* YMnCr3Ga in P6/mmm: ML-r2SCAN log moment slope with log volume 0.95
* Ni3Fe(TaO4)4 in Pm: ML-r2SCAN+U log moment slope with log volume 0.46
* Ni3Ga in Pmmm: ML-r2SCAN log moment slope with log volume 1.63
* CaNiGa4 in Cmcm: ML-r2SCAN log moment slope with log volume 1.88
* Rb2CuBr5 in P4/mmm: ML-r2SCAN+rVV10 log moment slope with log volume 0.35
* VNi6Zn in P4/mmm: ML-r2SCAN log moment slope with log volume 2.42
* Sr2CaFe6Si3C3 in Pm: ML-r2SCAN log moment slope with log volume 1.62
* CaCo2 in Fd-3m: ML-r2SCAN log moment slope with log volume 0.59